# A fitted model's guesses for known or invented materials (not calculations)

ML-r²SCAN+rVV10 run on ML PtTe2 contacted by TiSe2 finished: ideal work of separation (unrelaxed) = 0.3 J m⁻²
ML-r²SCAN+rVV10 run on ML SnS contacted by TiS2 finished: ideal work of separation (unrelaxed) = 0.4 J m⁻²
ML-r²SCAN+rVV10 run on ML SnO contacted by AuAl2(111) finished: ideal work of separation (unrelaxed) = 0.8 J m⁻²
ML-r²SCAN+rVV10 run on ML MoSSe (Se side down) contacted by TaN(100) finished: ideal work of separation (unrelaxed) = 1.2 J m⁻²